Estimated by a model fitted to DFT

When tetragonal HfO<sub>2</sub>(100) covered by cubic ScS(100) is calculated with ML-estimated r²SCAN+rVV10 (remark: this method failed a lab check: work of separation), the work of separation is 1.2 J/m².